- Hf3ZnIn2 in P4/mmm: ML-r2SCAN electrical resistivity at 300 K 21.6 μΩ·cm
- ordered In$_{0.5}$Ga$_{1.5}$O$_{3}$ in P6$_{3}$/mcm, calculated at 300 K: ML-r2SCAN lattice thermal conductivity without isotope scattering 14.0 W/(m K)
- SrOB$_{12}$ in Fm-3m: ML-r2SCAN bulk modulus B$_{0}$ 194 GPa
- amorphous Ge$_{8}$Si$_{3}$Te$_{51}$Se$_{38}$ (at.%): ML-r2SCAN+rVV10 (remark: a learned potential made the glass) formation energy E$_{f}$ 0.01 eV/atom
- crystalline RuNbC$_{2}$/a-Al$_{2}$O$_{3}$ interface, with 7 interfacial O atoms per nm²: ML-r2SCAN (remark: a learned potential made the glass; this method failed a lab check) WF_eff 4.91 eV
- Hf2Si on BeTe(110): ML-r2SCAN energy per unit interface area 1.02 J/m^2
- Gd3InO6 in Ia-3: ML-r2SCAN+rVV10 enthalpy of formation -3.28 eV/atom
- monolayer GaS on Td-WTe2: ML-r2SCAN+rVV10 with HSE06 band edges (remark: this method failed a lab check) Schottky barrier height for electrons 1.09 eV
- Ti$_{6}$MnSb$_{2}$(11-20) surface in P-62m: ML-r2SCAN+rVV10 work function φ 3.89 eV
- Al2TeSe2 in I41md, neutral Te vacancy, Te-rich: ML-r2SCAN E$_{form}$ 2.84 eV
- SrLa$_{4}$Cr$_{5}$O$_{15}$ in C2/m: ML-HSE06 estimated bandgap energy 0.04 eV
- amorphous Mg0.6V0.4O1.6 on InP: ML-r2SCAN with hybrid band edges (remark: a learned potential made the glass; this method failed a lab check) barrier height for electrons going from the semiconductor to the insulator 1.80 eV
- ordered Cs$_{1.5}$Li$_{0.5}$CrO$_{4}$ in P-3m1: ML-HSE06 estimated bandgap energy 4.48 eV
- Al$_{2}$ZrO$_{5}$ in Cmcm: ML-r2SCAN (remark: without LO-TO splitting) highest optical phonon frequency at Γ 859 cm^-1
- Na$_{3}$VSe$_{4}$(100) surface in I-43m: ML-r2SCAN γ$_{surf}$ 0.24 J/m^2
- film of PtSb on 3C-SiC(110): ML-r2SCAN energy per unit interface area 1.51 J/m^2
- Sr4ZrN4 in P-1, neutral N vacancy, N-rich: ML-r2SCAN E$_{form}$ 2.59 eV
- Na$_{3}$CdZn$_{2}$Br$_{9}$ in P-3m1: ML-r2SCAN m$_{e}$* 0.30 m_e
- Ca$_{3}$Mg$_{3}$Te$_{4}$W$_{3}$ in R3, magnesium–calcium anti-site defect pair, charge: 0: ML-r2SCAN site-exchange energy for two neighboring atoms 0.51 eV
- Al$_{3}$Hf/a-ZrO$_{2}$ interface, with 7 interfacial O atoms per nm²: ML-r2SCAN (remark: a learned potential made the glass; this method failed a lab check) WF_eff 3.56 eV
- K$_{4}$RbCe$_{3}$O$_{12}$ in Pca2$_{1}$: ML-HSE06 estimated bandgap energy 3.17 eV
- K$_{2}$PtS$_{2}$ in Immm: ML-r2SCAN+rVV10 bulk modulus B$_{0}$ 43.4 GPa
- Ca$_{2}$NbN$_{2}$ in P-3m1, neutral V$_\text{N}$ defect, N-rich: ML-r2SCAN+rVV10 E$_{form}$ 3.59 eV
- largely disordered La$_{3}$Ta/a-HfSiO$_{4}$ interface, with 2 interfacial O atoms per nm²: ML-r2SCAN (remark: a learned potential made the glass; this method failed a lab check) WF_eff 3.59 eV
- Sc2In3Ge3Te10Se2 in P4/mbm, (111) surface: ML-r2SCAN γ$_{surf}$ 0.24 J/m^2
- amorphous (GeO$_{2}$)$_{0.524}$(Ta$_{2}$O$_{5}$)$_{0.171}$(SiO$_{2}$)$_{0.256}$(Nb$_{2}$O$_{5}$)$_{0.049}$: ML-r2SCAN+rVV10 (remark: a learned potential made the glass) density (d) 4.54 g/cc
- InLa$_{2}$N$_{3}$ in Cc: ML-HSE06 optical dielectric constant 7.02
- film of tungsten diboride on zinc oxide (10-10): ML-r2SCAN with HSE06 band edges (remark: this method failed a lab check) Schottky barrier height for electrons -0.19 eV
- CaRh$_{2}$O$_{4}$ in Pnma: ML-r2SCAN m$_{h}$* 5.5 m_e
- crystalline Zr$_{3}$ScN$_{4}$/a-HfO$_{2}$ interface: ML-r2SCAN (remark: a learned potential made the glass) unrelaxed W$_{sep}$ 2.16 J/m^2
- ordered Hf$_{0.5}$Ti$_{2.5}$C$_{2}$ in C2/m: ML-r2SCAN, quasi-harmonic to first order mean linear thermal expansion coefficient at 300 K from r2SCAN 5.5 ppm/°C
- single-layer zirconium diselenide in contact with niobium(100): ML-r2SCAN+rVV10 with HSE06 band edges (remark: this method failed a lab check) Schottky barrier height for electrons 0.43 eV